Machine-learning estimates, not calculations

ML-predicted r²SCAN+rVV10 predicts that B-terminated VB2(0001) with a Bi(0001) overlayer (remark: this method has passed no lab check, and failed one on pairs that react) has a work of separation of 0.9 J/m². ML-predicted r²SCAN+rVV10 gives tetragonal MoO2(001)/YZn(100) a work of separation of 4 J/m².